# Properties predicted by machine learning for known or invented materials (not simulated directly)

Within ML-r²SCAN, a TaC contact to InAlP₂(110) is found to have an interface energy of 1.11 J/m².
ZnV2Se4 (I41/amd) was studied in ML-vdW-DF3-opt2, where its formation energy equals -0.69 eV/atom.
Within ML-r²SCAN+rVV10, Rh(001) on a Li-terminated γ-LiAlO2-structured LiAlO₂(101) substrate (remark: this method failed a lab check) is found to have a work of separation of 0.99 J/m².
A (0001)-oriented surface of rhombohedral NiGeTe₃ (R3̄) (from the bulk band edges) was studied in ML-HSE06, where its ionization potential equals 5.22 eV.
A (100)-oriented surface of orthorhombic nickel (Cmce) was studied in ML-r²SCAN, where its work function equals 4.91 eV.
tetragonal Mo₅ZnB₂ (molybdenum zinc boride) (I4/mcm) was studied in ML-r²SCAN, where its predicted band gap equals 0.00 eV.
Within ML-HSE06, the (001) surface of Ag2AlBO4 (P21/c) (from the bulk band edges) is found to have an ionization potential of 6.50 eV.
Within ML-HSE06, amorphous Al47Sb35Y18 oxide (remark: a learned potential made the glass) is found to have a predicted gap with tail states of 4.34 eV.